# Machine-learning estimates for real and hypothetical materials

Calculations on a Pm-3m VTc(100)/P4/mmm TaRu(101) stack with ML-r2SCAN+rVV10 yield a contact potential difference V<sub>CPD</sub> of -0.6 eV.